ML-r2SCAN+rVV10 predicts that 1L-WSi2N4 contacted by zinc(0001) has a unrelaxed work of separation of 0.38 J/m².
ML-r2SCAN predicts that the (100) surface of Nb4Ca3Ba3O14 (space group P4332) has a surface energy of 1.04 J/m².
ML-r2SCAN with HSE06 band edges predicts that an O substitutional on F in Au2MgF8 (space group P21/c) (remark: further charges may be stable) has a transition level above valence band (+1/0) of 0.61 eV.
ML-HSE06 with spin-orbit coupling where it matters, over all directions predicts that Sr3Ge2O7 (space group P63/m) has a mean electron mass of 0.45 electron masses.
ML-r2SCAN gives a neutral Pu vacancy in Pu2O2CN2 (space group P-3m1) (μ_Pu at the Pu-rich limit) a defect formation energy of 6.03 eV.
ML-HSE06+SOC predicts that InAs0.75Sb0.25/Zn0.3125Cd0.6875Se on InP(001) (remark: this method failed a lab check) has a hole barrier from the first layer into the second of 1.27 eV.
ML-r2SCAN predicts that the (112) surface of Ta2Mn3O8 (space group I41/a) has an ionization potential of 5.26 eV.
ML-r2SCAN gives GaRhCu2Se4 (space group I-42m) a predicted band gap of 0.00 eV.
ML-r2SCAN predicts that a-Si-Ca-Y-B-O (cation ratio Si:Ca:Y:B = 46:18:19:17) (remark: a learned potential made the glass) has a static dielectric constant of 8.1.
ML-r2SCAN gives amorphous Si65Y25La10 oxynitride with 9% N (remark: a learned potential made the glass) a predicted gap with tail states of 3.96 eV.
ML-r2SCAN+rVV10 predicts that indium(101) bonded to zircon-structured scandium phosphate (100) (remark: this method failed a lab check) has a work of separation of 0.41 J/m².
ML-r2SCAN+U predicts that a neutral Ti vacancy in perovskite TiGdO3 (μ_Ti at the Ti-rich limit) has a defect formation energy of 2.64 eV.
ML-r2SCAN gives Zn2Mg4Ba3 (space group P3m1) a shear modulus of 10.1 GPa.
ML-r2SCAN predicts that the (10-13) surface of LaCuO2 (space group P63/mmc) has a surface energy of 0.86 J/m².
ML-r2SCAN+rVV10 with HSE06 band edges predicts that TbHg(100) (Pm-3m) on a strontium telluride (100) (Fm-3m) substrate (remark: this method failed a lab check; 4f levels left out) has an electron barrier of 0.07 eV.
ML-r2SCAN predicts that In15Sc16LuO48 (space group R3) has a mean electron mass of 0.46 electron masses.
ML-r2SCAN predicts that amorphous Fe74P13Lu9C4 (remark: a learned potential made the glass) has a density of 7.89 g/cm³.
ML-r2SCAN predicts that MgCs2SiTe4 (space group I-4) has an electronic permittivity by r2SCAN of 4.78.
ML-r2SCAN+rVV10 predicts that PdRhTe4 (space group P2/m) has a bulk modulus of 60 GPa.
ML-DD-RSH-CAM gives O on N's site in C26H24N2O4 (space group P1) (remark: further charges may be stable) a transition level above valence band (+1/0) of 2.02 eV.
ML-r2SCAN+rVV10 predicts that the KLaO2(10-11) (R-3m)/SrBi2O4(100) (C2/m) interface (remark: this method failed a lab check) has a work of separation of 0.40 J/m².
ML-r2SCAN with HSE06 band edges predicts that Te vacancy in InCoGaTe3 (space group Cm) (remark: further charges may be stable) has a transition level above valence band (0/-1) of 0.84 eV.
ML-HSE06 predicts that TiLaSbO6 (space group P312) has a predicted band gap of 4.64 eV.
an ML model of a dielectric-dependent hybrid+SOC predicts that the calcium hafnate/BiAl0.5Y0.5O3 heterojunction, coherently strained to (001)-oriented LaInO3 (remark: this method failed a lab check) has an electron barrier from the first layer into the second of -2.25 eV.